At the ML-DFT (r2SCAN) level, the (112̄0) surface plane of MgBe₃GeN₄ (P3m1) shows an ionization energy of 4.87 eV. According to ML-DFT (r2SCAN), the (001) surface plane of TlHgS (P2₁/c) has an ionization energy of 4.60 eV. At the ML-r²SCAN+rVV10 level, the (10-2) surface of In2ThSe3 (P21/m) shows an ionization energy of 4.85 eV. At the ML-r²SCAN+rVV10 level, the (21̄5) surface plane of Nb₂MoO₈ (P1) shows an ionization energy of 7.53 eV. According to ML-r²SCAN+rVV10, the (100) surface of Ba2LaTa3S7O4 (Amm2) has an ionization energy of 5.49 eV. At the ML-DFT (r2SCAN) level, the (012) surface plane of Ca₉Ti₂TeO₁₆ (P1̄) shows an ionization energy of 4.61 eV. According to ML-DFT (r2SCAN), the (101) surface of Lu4Ta2O11 (P-1) has an ionization energy of 6.62 eV. According to ML-DFT (r2SCAN), the (110) surface of AlGaPbS5 (P2/m) has an ionization energy of 5.99 eV. At the ML-DFT (r2SCAN) level, the (001) surface plane of Na₂Ba₂HfO₅ (C2/m) shows an ionization energy of 3.13 eV. At the ML-DFT (r2SCAN) level, the (010) surface of Ag2FeGeSe4 (Pmn21) shows an ionization energy of 5.04 eV. According to ML-DFT (r2SCAN), the (201) surface plane of Sc₂InIO₈ (Cmmm) has an ionization energy of 7.05 eV. At the ML-DFT (r2SCAN) level, the (100) surface of Ta3O7F (Pmmn) shows an ionization energy of 7.44 eV. At the ML-DFT (r2SCAN) level, the (011) surface plane of Bi₂GaTaO₇ (Imma) shows an ionization energy of 5.87 eV. At the ML-DFT (r2SCAN) level, the (100) surface plane of RbF (Fm3̄m) shows an ionization energy of 6.15 eV. At the ML-DFT (r2SCAN) level, the (110) surface plane of CaNiO₂ (I4̄2d) shows an ionization energy of 3.70 eV. According to ML-DFT (r2SCAN), the (100) surface plane of Cs₄Rb₆Mg₅F₂₀ (P4) has an ionization energy of 6.12 eV.